# Properties predicted by machine learning for possibly hypothetical materials

According to ML-r2SCAN with HSE06 band edges, a tellurium atom occupying a gallium lattice site in Ho4GaSbS9 (space group Aea2) (at the allowed chemical potentials that minimize its formation energy) (remark: further charges may be stable) has an energy of defect formation with the Fermi level at the gap centre of 1.9 eV.
At the ML-r2SCAN+U level, the (0001) surface plane of AlTi(BO3)2 (space group R-3) shows a surface energy of 1.5 J m⁻².
At the ML-r2SCAN, quasi-harmonic to first order level, LiVFe2Si2 (space group P-3m1) shows a r²SCAN orientation-averaged coefficient of linear thermal expansion at 300 K of 13 ×10⁻⁶ K⁻¹.
According to ML-r2SCAN with HSE06 band edges, an YNi3 contact to ZnTe(110) (remark: this method failed a lab check) has a Schottky barrier Φ_n of 0.7 eV.